## AgTa$_{0.25}$Sb$_{0.75}$O$_3$/strontium zirconate heterojunction on a (001) Ba$_{0.5}$Pb$_{0.5}$Hf$_{0.5}$Ti$_{0.5}$O$_3$ substrate
an ML model of a dielectric-dependent hybrid with spin–orbit coupling results
remark: this method failed a lab check
CBO (SrZrO$_3$ − AgTa$_{0.25}$Sb$_{0.75}$O$_3$): 3.08 eV

## Ba$_2$RhSn$_2$ in C2/m
ML-r2SCAN results
B$_0$: 36.1 GPa